Predictions of a model fitted to DFT for materials that may not exist (not first-principles results).

Calculations on Mg6 Sn1 Zn1 (space group P4/mmm, no. 123) with ML-r2SCAN meta-GGA yield an interband ε2 (1 eV) of 41.6.
With ML-r2SCAN meta-GGA, we obtain for B1 Ge1 La2 Mg1 (space group P4/mmm, no. 123) an interband ε2 (1 eV) of 20.8.
With ML-r2SCAN meta-GGA, we obtain for Al1 Ca1 Ga1 Zn2 (space group P4_2/mnm, no. 136) an interband ε2 (1 eV) of 17.1.
Calculations on Ga3 Nd12 Y1 (space group P4/mmm, no. 123) with ML-r2SCAN meta-GGA yield an interband ε2 (1 eV) of 46.6.
Calculations on Au6 Ba1 Ga1 (space group R-3m, no. 166) with ML-r2SCAN meta-GGA yield an interband ε2 (1 eV) of 33.3.
Calculations on Co1 Pt1 Ti1 Zn1 (space group F-43m, no. 216) with ML-r2SCAN meta-GGA yield an interband ε2 (1 eV) of 21.7.
With ML-r2SCAN meta-GGA, we obtain for Al1 Ge3 Y2 (space group Fmmm, no. 69) an interband ε2 (1 eV) of 41.7.
Calculations on Al2 Ge1 Ta1 (space group I4/mmm, no. 139) with ML-r2SCAN meta-GGA yield an interband ε2 (1 eV) of 17.4.
With ML-r²SCAN+rVV10, we obtain for black arsenic an interband ε2 (1 eV) of 2.54.
With ML-r2SCAN meta-GGA, we obtain for WRh2Zn4 (space group P63mc) an interband ε2 (1 eV) of 35.2.
Calculations on Ag7 Pd2 Zr3 (space group R-3m, no. 166) with ML-r2SCAN meta-GGA yield an interband ε2 (1 eV) of 40.5.
With ML-r2SCAN meta-GGA, we obtain for Au1 C1 Y3 (space group Pm-3m, no. 221) an interband ε2 (1 eV) of 15.2.
With ML-r2SCAN meta-GGA, we obtain for Fe2InSi (space group P4/mmm) an interband ε2 (1 eV) of 22.4.
Calculations on Al5 Mg1 W4 (space group P4/mmm, no. 123) with ML-r2SCAN meta-GGA yield an interband ε2 (1 eV) of 36.4.
With ML-r2SCAN meta-GGA, we obtain for Ir2 La3 Ni1 Sn3 (space group P-62m, no. 189) an interband ε2 (1 eV) of 29.2.
Calculations on Sc1 Te3 Y2 (space group Immm, no. 71) with ML-r²SCAN+rVV10 yield an interband ε2 (1 eV) of 4.83.
Calculations on N7 Y4 Zr4 (space group P2/m, no. 10) with ML-r2SCAN meta-GGA yield an interband ε2 (1 eV) of 29.8.
Calculations on Ag9 Zn1 Zr2 (space group P4/mmm, no. 123) with ML-r2SCAN meta-GGA yield an interband ε2 (1 eV) of 39.1.
Calculations on GaCuAl2 (space group P4/mmm) with ML-r2SCAN meta-GGA yield an interband ε2 (1 eV) of 47.2.
Calculations on Eu1 Ge3 (space group Pm-3m, no. 221) with ML-r2SCAN meta-GGA yield an interband ε2 (1 eV) of 81.
With ML-r2SCAN meta-GGA, we obtain for Ag1 S1 Y2 (space group Cmcm, no. 63) an interband ε2 (1 eV) of 30.7.
Calculations on Ag2 La6 Nb3 Ru4 Tc1 (space group R3m, no. 160) with ML-r2SCAN meta-GGA yield an interband ε2 (1 eV) of 43.7.
Calculations on Mn4 Pd1 (space group P-31m, no. 162) with ML-r²SCAN+rVV10 yield an interband ε2 (1 eV) of 26.2.
With ML-r2SCAN meta-GGA, we obtain for In4 La1 Pd5 (space group P4/mmm, no. 123) an interband ε2 (1 eV) of 25.0.